Machine-learning estimates for materials that may not exist.

When In5F (Cmmm) is calculated with ML-r2SCAN meta-GGA, the absorption of a small sphere in water (400 to 700 nm) is 8.4 μm²/μm³.
We ran ML-r2SCAN meta-GGA on Nb2AuC (R-3m) and found that its absorption of a small sphere in water (400 to 700 nm) is 14 μm²/μm³.
We ran ML-r2SCAN meta-GGA on Ta2Ru5SiCa2 (P4/mbm) and found that its absorption of a small sphere in water (400 to 700 nm) is 10 μm²/μm³.
When Ta3Ni4 (I4/mmm) is calculated with ML-r2SCAN meta-GGA, the absorption of a small sphere in water (400 to 700 nm) is 8.1 μm²/μm³.
We ran ML-r2SCAN meta-GGA on ScNb3Zn4MoRu5 (I4/mmm) and found that its absorption of a small sphere in water (400 to 700 nm) is 7.3 μm²/μm³.
When Hf3Nb6Al8Ru (P-3) is calculated with ML-r2SCAN meta-GGA, the absorption of a small sphere in water (400 to 700 nm) is 13 μm²/μm³.
We ran ML-r2SCAN meta-GGA on Ca4P8Ir15Rh5 (P-1) and found that its absorption of a small sphere in water (400 to 700 nm) is 13 μm²/μm³.
When Dy3Ga3RhSi2 (P-62m) is calculated with ML-r2SCAN meta-GGA, the absorption of a small sphere in water (400 to 700 nm) is 9 μm²/μm³.